## Al1 Ba1 Rh1 in #62
ML-DFT-r2SCAN results
r.m.s. Fermi speed: 4.25 ×10⁵ m/s